Rough figures, taken from calculations and perturbed at random

Task: estimate the approximate HSE06 result for the H(i)–Zr(Hf) complex in baddeleyite-type HfO2.
Answer: binding energy E_b for Zr(Hf)^× + H(i)′ -> (Zr(Hf)-H(i))′ (positive means attraction) 0.08 eV